Surrogate-model predictions

Task: estimate the ML-estimated HSE06 result for a Ca atom occupying a Ga site paired with substitutional W on the Ga sublattice in hexagonal GaN.
Answer: binding energy of the complex formed via Ca_Ga(-1) + W_Ga(+2) → Ca_Ga–W_Ga(+1) 1.15 eV

Q: What does estimated HSE06 give for the first-neighbour pair formed by the Te-on-O substitution and H at an interstitial site in rutile SnO2 [P42/mnm] (remark: shallow levels aren't counted)?
A: The location of ε(+5/+3) above the valence band edge is 0.36 eV.

Task: estimate the estimated HSE06 result for Br occupying one N site and the Cl_i defect on neighbouring sites in wurtzite AlN.
Answer: defect-pair binding energy for Br_N(+2) + Cl_i(+1) → Br_N–Cl_i(+3) -1.05 eV

Q: What does estimated HSE06 give for the W_Hf-Na_i complex in monoclinic HfO2 [P21/c] (remark: shallow levels aren't counted)?
A: The (0/-2) level measured from the valence band maximum is 5.18 eV.

Q: What does ML-predicted HSE06 give for As occupying one O site with a vacancy on the O sublattice as its nearest neighbour in m-ZrO2 (remark: shallow levels aren't counted)?
A: The +3/+1 level, VBM-referenced is 2.09 eV.

Q: What does ML-estimated HSE06 give for tungsten on the zinc site beside substitutional titanium on the zinc sublattice in zinc-blende ZnTe?
A: The pair binding energy for a Fermi level at the conduction band's bottom is 0.09 eV.

Task: estimate the ML-estimated HSE06 result for Ge at a site normally held by Al as a nearest neighbour of the Na-on-Al substitution in corundum (Al2O3) (remark: shallow levels aren't counted).
Answer: transition level above valence band (-1/-3) 6.47 eV

Task: estimate the estimated HSE06 result for a single Fe interstitial adjacent to one As atom in place of a host C atom in diamond (remark: shallow levels aren't counted).
Answer: transition level above valence band (+2/+1) 2.29 eV

Task: estimate the ML-estimated HSE06 result for the Ga_N-Na_B complex in cubic BN (remark: shallow levels aren't counted).
Answer: energy of the +3/+2 transition above the valence band top 0.3 eV

Q: What does ML-predicted HSE06 give for the first-neighbour pair formed by an extra Cu atom between lattice sites and Si on the Zr sublattice in HfZrO4 [Pc] (an ordered alloy)?
A: The association energy for Si_Zr(+1) + Cu_i(+2) → Si_Zr–Cu_i(+3) is 0.78 eV.

Q: What does estimated HSE06 give for Lu on Sn's site next to Lu on Sn's site in litharge-type SnO (remark: shallow levels aren't counted)?
A: The -1/-2 thermodynamic level (from VBM) is 0.26 eV.

Task: estimate the ML-estimated HSE06 result for an extra Be atom between lattice sites immediately neighbouring the Na_Si substitutional defect in Si2N2O [Cmc21].
Answer: binding energy of the neutral pair 7.96 eV

Q: What does ML-predicted r2SCAN give for diffusing S interstitials in charge state 0 in HfSiO4 (zircon-type)?
A: The energy barrier for diffusion (excluding formation) is 0.49 eV.

Q: What does ML-estimated HSE06 give for interstitial Cu directly beside the H_i defect in cubic Sc2O3?
A: The energy lowering upon pairing, Cu_i(-1) + H_i(-1) → Cu_i–H_i(-2) is 0.05 eV.

Task: estimate the ML-HSE06 result for substitutional Cu on the Ge sublattice paired with interstitial O in zinc-blende SiGe (an ordered alloy).
Answer: energy lowering upon pairing, Cu_Ge(-2) + O_i(0) → Cu_Ge–O_i(-2) 0.38 eV

Task: estimate the estimated HSE06 result for Ga on N's site next to Ge on Si's site in β-Si3N4.
Answer: binding energy when E_F lies at the valence band's top 1.23 eV